None of the values below was calculated or measured; each is a machine-learned estimate of what the named method would yield. Some random noise has been added.

With exchange and correlation described by estimated r2SCAN+rVV10, the work of separation after relaxation for K (110)/Si-ended La2SiO5 (010) with 9.7e14 Cl atoms per square centimetre between film and substrate (remark: this method failed a lab check: a work of adhesion's change between two substrates) is 0.6 J/m².
For Pd (001)/RuO2 (101) with 5.5 atoms/nm² of H between film and substrate (remark: not checked against measurements), estimated r²SCAN gives the work of separation as 1.4 J/m².
Here the work of separation (relaxed separated slabs minus the joined interface, per unit area, with the impurity on its preferred side) for BaO-ended BaTiO3 (001) coated with Ta (110), with 10.5 atoms/nm² of N at the boundary (remark: not checked against measurements) is given by estimated r²SCAN as 1.1 J/m².
The estimated r²SCAN prediction for the relaxed work of separation of Ti (0001) in contact with Sr-ended SrHfO3 (010) across an interface containing 6.5e14 F atoms per square centimetre (remark: not checked against measurements) is 1.2 J/m².
